amorphous As64Y23Mg13 oxynitride with 36% N; ML-r²SCAN (remark: a learned potential made the glass); formation energy per atom (ΔE_f) -1.84 eV atom⁻¹
glassy Bi17Ge15As27Te19Se22 (at.%); ML-r²SCAN+D3 (remark: a learned potential made the glass); formation energy per atom (ΔE_f) -0.06 eV atom⁻¹
glassy Ti0.44Ta0.38Si0.18O1.358N0.555; ML-r²SCAN (remark: a learned potential made the glass); formation energy per atom (ΔE_f) -2.29 eV atom⁻¹
amorphous Si72Al23La5 oxynitride with 12% N; ML-r²SCAN (remark: a learned potential made the glass); formation energy per atom (ΔE_f) -2.73 eV atom⁻¹
glassy (La2O3)0.368(Al2O3)0.342(SiO2)0.291; ML-r²SCAN (remark: a learned potential made the glass); formation energy per atom (ΔE_f) -3.38 eV atom⁻¹
amorphous Mg38Sr31Al20Si11 oxide; ML-r²SCAN (remark: a learned potential made the glass); formation energy per atom (ΔE_f) -3.04 eV atom⁻¹
glassy Ga11Ge36S53 (at.%); ML-r²SCAN+D3 (remark: a learned potential made the glass); formation energy per atom (ΔE_f) -0.31 eV atom⁻¹
glassy Si0.83Sr0.12Ta0.05O0.972N0.622; ML-r²SCAN (remark: a learned potential made the glass); formation energy per atom (ΔE_f) -2.16 eV atom⁻¹
glassy Si7As15Se60S18 (at.%); ML-r²SCAN+D3 (remark: a learned potential made the glass); formation energy per atom (ΔE_f) -0.07 eV atom⁻¹
amorphous Ge97Ti1Al2 oxynitride with 5% N; ML-r²SCAN (remark: a learned potential made the glass); formation energy per atom (ΔE_f) -2.04 eV atom⁻¹
glassy (GeO2)0.637(Ta2O5)0.25(TiO2)0.112; ML-r²SCAN (remark: a learned potential made the glass); formation energy per atom (ΔE_f) -2.53 eV atom⁻¹
glassy Sc0.6Si0.4O1.504N0.131; ML-r²SCAN (remark: a learned potential made the glass); formation energy per atom (ΔE_f) -3.19 eV atom⁻¹
amorphous Si74Sr26 oxynitride with 27% N; ML-r²SCAN (remark: a learned potential made the glass); formation energy per atom (ΔE_f) -2.48 eV atom⁻¹
amorphous Si66Ta26Sc8 oxide; ML-r²SCAN (remark: a learned potential made the glass); formation energy per atom (ΔE_f) -2.97 eV atom⁻¹
amorphous Rh47Sr41Si12 oxide; ML-r²SCAN (remark: a learned potential made the glass); formation energy per atom (ΔE_f) -2.45 eV atom⁻¹
amorphous Si19Ga5Se62S14; ML-r²SCAN+D3 (remark: a learned potential made the glass); formation energy per atom (ΔE_f) -0.30 eV atom⁻¹